Output of a DFT surrogate for possibly hypothetical materials (not calculations).

formula & space group & functional & valence spin splitting coefficient α [eV Å] \\
\hline
Bi1 I1 Se4 Tl2 & Pnma, no. 62 & ML-r2SCAN+SOC & 0.0000 \\
F8 K3 Pa1 & I4/mmm, no. 139 & ML-r2SCAN+SOC & 0.0000 \\
Cu1 O4 Rb2 V1 & Fddd, no. 70 & ML-r2SCAN+SOC & 0.0000 \\
Br3 Cl3 K8 O1 & R-3m, no. 166 & ML-r2SCAN+SOC & 0.0000 \\